Machine-learning estimates, not calculations

[ML-predicted HSE06] silicon, substitutional Ge on the Si sublattice next to a Cl interstitial (remark: shallow levels aren't counted): (+1/0) level measured from the valence band maximum = 1.07 eV
[ML-HSE06] HfO2 [Pca21], single Se atom replacing O adjacent to Ta on the Hf sublattice (remark: shallow levels aren't counted): 0/-1 ionization level above the VBM = 4.86 eV
[ML-HSE06] α-quartz SiO2 [P3221], 1NN complex of the Cr_i defect with C on the O sublattice (remark: shallow levels aren't counted): ε(+1/0) referenced to the valence band edge = 3.92 eV
[ML-predicted HSE06] 4H-SiC, Al at a Si site paired with an extra, interstitial Fe atom (remark: shallow levels aren't counted): 0/-1 charge-state transition energy above the VBM = 2.72 eV
[ML-estimated HSE06] beta-Ga2O3 [C2/m], Ag at a Ga site next to substitutional In on the Ga sublattice (remark: shallow levels aren't counted): thermodynamic charge transition level (-1/-2) from the valence band = 1.95 eV
[ML-estimated HSE06] bixbyite In2O3 [Ia-3], Ca occupying one In site and a single Be atom replacing In side by side (remark: shallow levels aren't counted): transition level for -1/-2 relative to the VBM = 1.78 eV
[surrogate HSE06] Hf0.5Zr0.5O2 in hafnia's polar orthorhombic form, with Hf and Zr in alternate (001) planes, complex of an Al atom occupying a Hf site and Na substituting for Hf (remark: shallow levels aren't counted): 0/-1 charge-state transition energy above the VBM = 1.14 eV
[ML-HSE06] 2H-AlN, single Mg atom replacing Al and interstitial O on neighbouring sites (remark: shallow levels aren't counted): energy of the 0/-1 transition above the valence band top = 1.26 eV